Approximate values: calculated results with some random noise added.

As for IGZO (11-20) [R3m] on top of germanium monosulfide (100) [Pnma], the band offset VBM(InGaZnO4) − VBM(GeS) with approximate r2SCAN+rVV10 with HSE06 band edges comes out at about -1.7 eV.
System: a complex of a C vacancy and an O dopant on a C site in 4H-carborundum; functional: approximate HSE06; charge-state transition level (0/-) under the CBM: about 0.3 eV.
The energy of the lowest-lying structure found with net charge -3 and pair distance 3.75 Å, referenced to the closest pair for a complex of a Zr vacancy and a F dopant on an O site in monoclinic zirconium(IV) oxide (remark: F_O–v_Zr can rearrange into a lower defect), according to approximate r2SCAN, is about 1.1 eV.
The short answer is that the approximate HSE06 association energy (V_Si (q = 0) + O_i (q = 0) ⇌ (V_Si–O_i) (q = 0), energy cost of separating the pair) for a complex of an interstitial O atom and a Si vacancy in β-trisilicon tetranitride (No. 176) (remark: v_Si–O_i(0) can rearrange into a lower defect; v_Si–O_i can rearrange into a lower defect; v_Si can rearrange into a lower defect) is about 2.60 eV.
Question: For a complex of a Ge dopant on an Al site and a Ge dopant on an Al site in alpha-aluminum(III) oxide (No. 167), what is the association energy (Ge_Al (q = -1) + Ge_Al (q = -1) ⇌ (Ge_Al–Ge_Al) (q = -2), energy cost of separating the pair) in approximate HSE06? Answer: -0.16 eV.
